Calculated results with some random noise added

compound  symmetry  system  theory  remark  result
crystalline InGaZnO4, with Ga and Zn ordered in rows  -  single Sn atom replacing Ga in the first coordination shell of Al on the Zn sublattice  approximate HSE06  at or just beyond a band edge in HSE06  thermodynamic +2/0 level above the valence band 3.58 eV
wurtzite GaN  P63mc  P at a site normally held by N adjacent to Fe on the Ga sublattice  approximate HSE06  -  +1/0 level relative to the VBM 1.5 eV